Machine-learning estimates for real and hypothetical materials (not calculations)

* Ni(100) contact to 1L MoTe₂: ML-r2SCAN+rVV10 with HSE06 band edges (remark: this method failed a lab check) n-type SBH 0.71 eV
* Sn(101) contact to 1L BiOBr: ML-r2SCAN+rVV10 with HSE06 band edges (remark: this method failed a lab check) n-type SBH -0.35 eV
* Re(101̄0) contact to 1L HfS₂: ML-r2SCAN+rVV10 with HSE06 band edges (remark: this method failed a lab check) n-type SBH 0.55 eV
* Pd(110) contact to 1L Bi₂Te₃: ML-r2SCAN+rVV10 with HSE06 band edges (remark: this method failed a lab check) n-type SBH -0.34 eV
* Au(111) contact to 1L MoSSe (S side down): ML-r2SCAN+rVV10 with HSE06 band edges (remark: this method failed a lab check) n-type SBH 0.44 eV
* VN(100) contact to 1L SnS: ML-r2SCAN+rVV10 with HSE06 band edges (remark: this method failed a lab check) n-type SBH 0.60 eV
* In(101) contact to 1L GaTe: ML-r2SCAN+rVV10 with HSE06 band edges (remark: this method failed a lab check) n-type SBH 0.41 eV
* Co(101̄0) contact to 1L TiS₃: ML-r2SCAN+rVV10 with HSE06 band edges (remark: this method failed a lab check) n-type SBH 0.14 eV
* Cu(100) contact to 1L BiOBr: ML-r2SCAN+rVV10 with HSE06 band edges (remark: this method failed a lab check) n-type SBH -0.51 eV
* HfN(100) contact to 1L SnS: ML-r2SCAN+rVV10 with HSE06 band edges (remark: this method failed a lab check) n-type SBH 0.52 eV
* NbN(100) contact to 1L PtSe₂: ML-r2SCAN+rVV10 with HSE06 band edges (remark: this method failed a lab check) n-type SBH 0.65 eV
* WSi₂(110) contact to 1L α-In₂Se₃ (octahedral In down): ML-r2SCAN+rVV10 with HSE06 band edges (remark: this method failed a lab check) n-type SBH -0.48 eV
* monolayer PdSe2 on Re(0001): ML-r2SCAN+rVV10 with HSE06 band edges (remark: this method failed a lab check) n-type SBH 1.14 eV
* PtTe contact to 1L GeS: ML-r2SCAN+rVV10 with HSE06 band edges (remark: this method failed a lab check) n-type SBH 1.56 eV
* VS₂ contact to 1L PdSe₂: ML-r2SCAN+rVV10 with HSE06 band edges (remark: this method failed a lab check) n-type SBH 1.64 eV
* monolayer α-In2Se3 (tetrahedral In down) on AuAl2(111): ML-r2SCAN+rVV10 with HSE06 band edges (remark: this method failed a lab check) n-type SBH 0.15 eV
* monolayer GaTe on Ru(10-11): ML-r2SCAN+rVV10 with HSE06 band edges (remark: this method failed a lab check) n-type SBH 0.79 eV
* Co(0001) contact to 1L PbI₂: ML-r2SCAN+rVV10 with HSE06 band edges (remark: this method failed a lab check) n-type SBH -0.04 eV
* AuIn₂(111) contact to 1L ZrNCl: ML-r2SCAN+rVV10 with HSE06 band edges (remark: this method failed a lab check) n-type SBH 0.16 eV
* monolayer TiS3 on NiSi2(110): ML-r2SCAN+rVV10 with HSE06 band edges (remark: this method failed a lab check) n-type SBH 0.23 eV
* TaS₂ contact to 1L Bi₂Te₃: ML-r2SCAN+rVV10 with HSE06 band edges (remark: this method failed a lab check) n-type SBH 0.51 eV
* monolayer GeS on Sb(0001): ML-r2SCAN+rVV10 with HSE06 band edges (remark: this method failed a lab check) n-type SBH 1.16 eV
* Ir(100) contact to 1L MoSe₂: ML-r2SCAN+rVV10 with HSE06 band edges (remark: this method failed a lab check) n-type SBH 0.93 eV
* monolayer GeS on Rh(100): ML-r2SCAN+rVV10 with HSE06 band edges (remark: this method failed a lab check) n-type SBH 0.76 eV